Estimated by a model fitted to DFT

1. Pnma MgB4(101) on R-3m Sr3V2O8(01-12): surrogate r²SCAN+rVV10 ideal work of separation 1.36 J m-2
2. P63/mmc Pt2B(10-10) on P63/mmc NiAs(10-11): surrogate r²SCAN+rVV10 ideal work of separation 2.48 J m-2
3. cobalt(0001) on a lithium gallate (010) (β-NaFeO2 structure) substrate: surrogate r²SCAN+rVV10 (remark: this method failed a lab check: a work of adhesion's change between two substrates) ideal work of separation 1.67 J m-2
4. pentaniobium trisilicide (101) grown on tantalum nitride (10-10) [P-62m]: surrogate r²SCAN+rVV10 ideal work of separation 4.76 J m-2
5. Ibam SiS2(010) on Pm-3m RbAu(100): surrogate r²SCAN+rVV10 ideal work of separation 0.31 J m-2
6. P63/mmc Ru(10-11) on P63/mcm Nb5N6(0001): surrogate r²SCAN+rVV10 ideal work of separation 2.84 J m-2
7. dititanium nitride (111) grown on SiC2N4(110): surrogate r²SCAN+rVV10 (remark: this method failed a lab check: work of separation) ideal work of separation 1.19 J m-2
8. cesium lead chloride (100) grown on t-ZrO2(001): surrogate r²SCAN+rVV10 ideal work of separation 0.42 J m-2
9. V3B2(201) grown on tetragonal lead titanate (100): surrogate r²SCAN+rVV10 (remark: this method failed a lab check: work of separation) ideal work of separation 2.41 J m-2
10. Pt2Ge(10-11) grown on nickel monosilicide (001): surrogate r²SCAN+rVV10 ideal work of separation 3.06 J m-2
11. R-3 MnTiO3(01-12) on R-3m B6O(01-12): surrogate r²SCAN+rVV10 ideal work of separation 2.68 J m-2
12. vanadium(110) grown on NbBO4(100): surrogate r²SCAN+rVV10 (remark: this method failed a lab check: work of separation) ideal work of separation 3.06 J m-2
13. Fe(110) on TaN(110) (rock salt structure): surrogate r²SCAN+rVV10 (remark: this method has passed no lab check, and failed one on pairs that react) ideal work of separation 4.22 J m-2
14. iron rhodium (110) grown on CoPt(100): surrogate r²SCAN+rVV10 ideal work of separation 4.7 J m-2
15. tantalum triselenide (10-2) grown on gold(110): surrogate r²SCAN+rVV10 ideal work of separation 0.93 J m-2
16. ThGe(100) grown on KNdS2(0001): surrogate r²SCAN+rVV10 (remark: this method failed a lab check: work of separation) ideal work of separation 0.28 J m-2
17. ZrPtGe(001) grown on ruthenium diantimonide (101): surrogate r²SCAN+rVV10 (remark: this method failed a lab check: work of separation) ideal work of separation 2.24 J m-2
18. Nb2Se(001) grown on VNi3(001): surrogate r²SCAN+rVV10 ideal work of separation 2.57 J m-2
19. lutetium monosulfide (100) grown on cobalt sulfarsenide (010): surrogate r²SCAN+rVV10 (remark: this method failed a lab check: work of separation) ideal work of separation 2.05 J m-2
20. PZT 50/50 (100) [perovskite (110)] grown on zinc aluminate (110): surrogate r²SCAN+rVV10 ideal work of separation 2.89 J m-2
21. lanthanum monotelluride (100) grown on tantalum carbide (100): surrogate r²SCAN+rVV10 ideal work of separation 1.41 J m-2
22. P63/mmc MnSb(10-11) on Pm-3m HfRu(100): surrogate r²SCAN+rVV10 ideal work of separation 3.39 J m-2
23. calcium(001) on a titanium disilicide (111) (C54 structure) substrate: surrogate r²SCAN+rVV10 (remark: this method has passed no lab check, and failed one on pairs that react) ideal work of separation 1.99 J m-2
24. Pm-3m BaMoO3(100) on R-3m CuInO2(01-12): surrogate r²SCAN+rVV10 (remark: this method failed a lab check: work of separation) ideal work of separation 1.29 J m-2